Crystal, Method, Remark, Unrelaxed work of separation [J/m²]
"LaV/a-ZrO2 interface, with 2 interfacial O atoms per nm²", ML-r2SCAN, a learned potential made the glass, 3.93
Ba3Sn/a-SiO2 interface, ML-r2SCAN, a learned potential made the glass, 2.54
Pd3Au on amorphous SiO2, ML-r2SCAN, a learned potential made the glass, 0.32
crystalline Zr3Nb/a-HfO2 interface, ML-r2SCAN, a learned potential made the glass, 3.83
"Y3Co/a-Al2O3 interface, with 2 interfacial O atoms per nm²", ML-r2SCAN, a learned potential made the glass, 3.56
"crystalline BeCr/a-ZrO2 interface, with 4.5 interfacial O atoms per nm²", ML-r2SCAN, a learned potential made the glass, 3.04
"BaNb/a-HfO2 interface, with 7 interfacial O atoms per nm²", ML-r2SCAN, a learned potential made the glass, 2.67
"crystalline Al3Mo/a-Al2O3 interface, with 4.5 interfacial O atoms per nm²", ML-r2SCAN, a learned potential made the glass, 1.98
crystalline AgNi/a-HfO2 interface, ML-r2SCAN, a learned potential made the glass, 0.99
crystalline Ir3Zn/a-ZrO2 interface, ML-r2SCAN, a learned potential made the glass, 1.46
largely disordered BeTa/a-SiO2 interface, ML-r2SCAN, a learned potential made the glass, 2.96
crystalline Ti3Fe/a-HfO2 interface, ML-r2SCAN, a learned potential made the glass, 4.26
"crystalline W3Mg/a-ZrO2 interface, with 7 interfacial O atoms per nm²", ML-r2SCAN, a learned potential made the glass, 3.27
"CoZn/a-Al2O3 interface, with 4.5 interfacial O atoms per nm²", ML-r2SCAN, a learned potential made the glass, 2.26
"crystalline VWN2/a-Al2O3 interface, with 4.5 interfacial O atoms per nm²", ML-r2SCAN, a learned potential made the glass, 3.02
"Sr3Hf/a-HfO2 interface, with 2 interfacial O atoms per nm²", ML-r2SCAN, a learned potential made the glass, 2.96
Pt3Ru/a-HfO2 interface, ML-r2SCAN, a learned potential made the glass, 1.64
"TlW/a-ZrO2 interface, with 4.5 interfacial O atoms per nm²", ML-r2SCAN, a learned potential made the glass, 1.99
CrTa/a-SiO2 interface, ML-r2SCAN, a learned potential made the glass, 2.23
"crystalline NbTiN2/a-Al2O3 interface, with 4.5 interfacial O atoms per nm²", ML-r2SCAN, a learned potential made the glass, 3.78
Pb3Al on amorphous SiO2, ML-r2SCAN, a learned potential made the glass, 0.06
MnZr/a-SiO2 interface, ML-r2SCAN, a learned potential made the glass, 2.43
Mo3Re on amorphous HfSiO4, ML-r2SCAN, a learned potential made the glass, 1.80
largely disordered WRe/a-Al2O3 interface, ML-r2SCAN, a learned potential made the glass, 2.65